# Surrogate-model predictions for possibly hypothetical materials

ML-DFT (r2SCAN) run on Cs4Pa3O10 [I4/mmm, tetragonal], neutral vacancy on the O sublattice, oxygen-rich environment finished: E_f = 0.13 eV
ML-r2SCAN+U run on Zn2MgSbO6 [P21/m, monoclinic] finished: B0 = 152 GPa
ML-DFT (r2SCAN) run on RbVO3 [Pma2, orthorhombic] finished: optical dielectric constant = 2.99
an ML model of a dielectric-dependent hybrid with spin–orbit coupling run on SrHf0.25Sn0.75O3/KTaO3 heterojunction on PbZr0.25Ti0.75O3(001) (remark: this method failed a lab check) finished: ΔEv (first layer relative to the second layer) = -0.42 eV
ML-HSE06 with spin–orbit coupling run on Si0.34375Ge0.65625/Si0.5Ge0.5 heterojunction on Si(001) (remark: this method failed a lab check) finished: ΔEv (first layer relative to the second layer) = 0.17 eV
ML-DFT (r2SCAN) run on Li2NaAu3(CN)6 [P63/mmc, hexagonal] (remark: without LO-TO splitting) finished: highest optical phonon frequency at Γ = 2278 cm⁻¹
ML-r2SCAN+rVV10 run on amorphous N52Si32H16 at 2.261 g/cm³ (remark: a learned potential made the glass) finished: Young's modulus E = 140 GPa
ML-DFT (r2SCAN) run on CaBeSi [P63/mmc, hexagonal], neutral vacancy on the Si sublattice, silicon-rich environment finished: E_f = 3.02 eV
ML-DFT (r2SCAN) run on Sc2CrMn3 [R-3m, rhombohedral] finished: ΔEf = -0.08 eV/atom
ML-DFT (r2SCAN) run on glassy Co–Cu–Fe (71 at.% Co, 16 at.% Cu and 13 at.% Fe) (remark: a learned potential made the glass) finished: volumetric mass density = 8.72 g/cm³
ML-r2SCAN with HSE06 band edges run on Be2Sn2AsP3 [C2, monoclinic], Be-on-Sn antisite defect, Δμ at the growth limit of lowest defect ΔHf (remark: further charges may be stable) finished: formation energy with the Fermi level at midgap = 0.84 eV
ML-r2SCAN+rVV10 run on RhZrTe4 [P21/m, monoclinic] finished: ΔEf = -0.68 eV/atom
ML-DFT (r2SCAN) run on K2Se3 [Cc, monoclinic] finished: B0 = 16.0 GPa
ML-DFT (r2SCAN) run on RaCa7W7MoO32 [P1, triclinic] finished: B0 = 72 GPa
ML-r2SCAN+rVV10 run on ML α-In2Se3 (tetrahedral In down)/Au(110) finished: work per unit area to rigidly separate the interface = 0.63 J m-2
ML-DFT (r2SCAN) run on NaBiW2O8 [P-1, triclinic] finished: static k value = 24.9
ML-r2SCAN+rVV10 run on AgBO2 [I-42d, tetragonal], (110) facet finished: VBM depth below vacuum = 5.61 eV
ML-DFT (r2SCAN) run on ScTh2PN2S [R3m] finished: static k value = 25.7
ML-r2SCAN with HSE06 band edges run on CaGa2Se4 [Fddd, orthorhombic], Pd incorporated on the Ga sublattice, Δμ at the growth limit of lowest defect ΔHf (remark: further charges may be stable) finished: formation energy with the Fermi level at midgap = 1.33 eV
ML-r2SCAN+rVV10 run on CdPH4Br3 [P-3c1, trigonal] finished: hole eff. mass = 1.77 mₑ
ML-DD-RSH-CAM run on BaTiN2 [P4/nmm], interstitial Ti (remark: further charges may be stable) finished: trap level Et − Ev (1+/0) = 2.08 eV
ML-r2SCAN+rVV10 with HSE06 band edges run on Pnna BiNbO4(010) on P-3m1 CaZn2P2(0001) finished: ΔEv (film relative to the substrate) = -2.57 eV
ML-DFT (r2SCAN) run on RbVMoO6 [P-1, triclinic], (101) facet finished: VBM depth below vacuum = 7.04 eV
ML-DFT (r2SCAN) run on Be3Hf on amorphous HfSiO4 (remark: a learned potential made the glass) finished: unrelaxed Wad = 2.55 J m-2